Estimated by a model fitted to DFT

Crystal, Method, Remark, Work of separation [J/m²]
P63/mmc Nb2GaC(0001) on Fd-3m Si(110), ML-predicted r2SCAN+rVV10, this method failed a lab check: work of separation, 4.23
P-6m2 LiPd(10-10) on P4/nmm LaOF(001), ML-predicted r2SCAN+rVV10, this method failed a lab check: work of separation, 1.1
tetragonal BaNb4O6(001)/tetragonal LuVO4(110) interface, ML-predicted r2SCAN+rVV10, this method failed a lab check: work of separation, 1.11
orthorhombic HfTe5(010)/rhombohedral Pt3Te4(0001) interface, ML-predicted r2SCAN+rVV10, -, 0.29